Every entry in this file is a machine-learned estimate of what the listed functional would return, not a calculated or measured result. Some random noise has been added.

The ML-estimated r2SCAN number for the interface segregation energy of the ScSi/Ge(001) heterointerface hosting Ag at an interstitial site (remark: an idealized interface) is about -2.4 eV.
In this work, the dopant segregation energy (best interface site relative to the semiconductor interior, negative if the interface is preferred) for the ScPd3/Si(001) interface with Te substituting for Si (remark: an idealized interface) at the ML-estimated r2SCAN level is -1.8 eV.
At the ML-estimated r2SCAN level, the segregation energy (dopant energy at the best interface site minus that inside the semiconductor) for the Ru_i defect located at the Si3Ge(001)/amorphous Y2Zr2O7 boundary (remark: an idealized interface; a learned potential made the glass) is about -0.13 eV.
The predicted interfacial segregation energy (energy at the preferred interface site, taking the semiconductor interior as zero) for one As atom in place of a host Ge atom at the interface of Ge(001) with an overlayer of CoSi2 (fluorite type) (remark: an idealized interface), using ML-estimated r2SCAN, is about -1.32 eV.
According to ML-estimated r2SCAN, the dopant segregation energy (positive if the dopant prefers the semiconductor interior to every interface site) for the C interstitial at the plane of contact between TiGe2 (C54) and Si(111) (remark: an idealized interface) equals -2.0 eV.
The ML-estimated r2SCAN value of the segregation energy (energy change on moving the dopant from inside the semiconductor to its most stable interface site) for N at a site normally held by Si at the plane of contact between Ca and Si(110) (remark: an idealized interface) is -2.0 eV.
System: In on a host lattice site at the buried interface of NbB2-covered Si(110) (remark: an idealized interface); functional: ML-estimated r2SCAN; interfacial segregation energy: about -2.3 eV.
Using ML-estimated r2SCAN, we find that the segregation energy (final minus initial energy as the dopant leaves the semiconductor interior for the best interface site) for a single F interstitial at the interface between Mo and SiGe(001) (remark: an idealized interface) is about -0.60 eV.
Note that the ML-estimated r2SCAN interface segregation energy (lowest-energy interface site minus semiconductor bulk site) for a substitutional Mg atom at the boundary between Si(001) and a film of ZrVSi (relaxed from COD 9008332) (remark: an idealized interface) is about -2.07 eV.
As for B occupying one Si site at the Si(001) face beneath a layer of Bi (remark: an idealized interface), the segregation energy (negative when the best interface site is more stable than a site inside the semiconductor) with ML-estimated r2SCAN comes out at about -0.4 eV.
ML-estimated r2SCAN | C substituting for Si at the buried interface of W-covered Si(111) (remark: an idealized interface) | energy of segregation (dopant at the optimal interface site minus dopant in the semiconductor) | 0.35 eV
Applied to interstitial Ta at an interface site in the ScB2/SiGe(001) stack (remark: an idealized interface), ML-estimated r2SCAN gives the interfacial segregation energy (energy at the preferred interface site, taking the semiconductor interior as zero) as about -2.8 eV.
